Surrogate-model predictions

Q: What does ML-r2SCAN give for As_O bound to a nearest-neighbour O vacancy in the +3 charge state in Al2O3 (C2/m) (θ-phase)?
A: The migration energy is 2.54 eV.

Task: estimate the ML-estimated HSE06 result for Si_Ga bound to a nearest-neighbour Ga vacancy carrying total charge +1 in GaSb (zinc-blende).
Answer: migration enthalpy 1.91 eV

Q: What does ML-predicted r2SCAN give for the interstitial Sb atom with charge +3 in Sc2O3 (Ia-3) (bixbyite)?
A: The migration barrier is 1.83 eV.

Q: What does surrogate r2SCAN give for Au atom at an interstitial site in charge state +1 in HfO2 (P21/c) (monoclinic)?
A: The migration barrier is 2.41 eV.

Task: estimate the ML-predicted r2SCAN result for S migration by the interstitial mechanism in GeO2 (P42/mnm) (rutile, charge 0).
Answer: kinetic barrier to long-range diffusion 0.9 eV

Q: What does ML-r2SCAN give for the Ca interstitial [+2] in LiTaO3 (rhombohedral)?
A: The migration barrier is 1.99 eV.

Task: estimate the ML-estimated HSE06 result for Ti interstitial [+2] in Si (Fd-3m) (diamond-cubic).
Answer: diffusion barrier 1.52 eV

Task: estimate the ML-HSE06 result for Ru(i) [0] in WSe2 (P63/mmc) (bulk 2H).
Answer: migration enthalpy 1.43 eV

Task: estimate the ML-estimated r2SCAN result for Cl_O + V_O complex carrying total charge +1 in MgO (Fm-3m) (rock-salt).
Answer: rate-limiting migration barrier 4.73 eV

Task: estimate the surrogate r2SCAN result for interstitial Fe atoms [+3] in SiC (4H).
Answer: rate-limiting migration barrier 2.75 eV

Q: What does surrogate r2SCAN give for Mo substituting C and migrating via a C vacancy with charge +1 in diamond?
A: The migration enthalpy is 8.53 eV.

Task: estimate the ML-estimated r2SCAN result for the interstitial Al atom carrying total charge +1 in Cu2O (Pn-3m) (cuprite).
Answer: migration barrier 0.73 eV

Q: What does ML-estimated r2SCAN give for Ta(B) diffusing via V(B) in charge state +2 in BAs (F-43m) (zinc-blende)?
A: The kinetic barrier to long-range diffusion is 3.76 eV.

Q: What does ML-r2SCAN give for diffusing Y interstitials in the +3 charge state in α-quartz SiO2?
A: The diffusion barrier is 0.59 eV.

Q: What does ML-r2SCAN give for the Fe interstitial with charge +3 in TiO2 (P42/mnm) (rutile)?
A: The kinetic barrier to long-range diffusion is 0.78 eV.

Q: What does ML-estimated r2SCAN give for Se_O–V_O pair in charge state +2 in Ga2O3 (β-phase)?
A: The activation energy for migration is 2.39 eV.